Formula & Space group & Functional & Interband part of Im ε(ω) at a photon energy of 2 eV \\
\hline
LaMoRuP2 & I-4m2 & ML-DFT (r2SCAN) & 16.2 \\
Tb3Ni6Ga2 & Im-3m & ML-DFT (r2SCAN) & 25.5 \\
Tl8PaO6 & R-3 & ML-r2SCAN+rVV10 & 4.99 \\
Sb5RhPt4 & P4/mmm & ML-DFT (r2SCAN) & 19.3 \\
DyThFe2 & Cmmm & ML-DFT (r2SCAN) & 23.1 \\
Pt3Sb & Fm-3m & ML-DFT (r2SCAN) & 24.1 \\
YMg11Ni & C2/m & ML-DFT (r2SCAN) & 21.4 \\
La2AlNiGeRh & P-6m2 & ML-DFT (r2SCAN) & 16.8 \\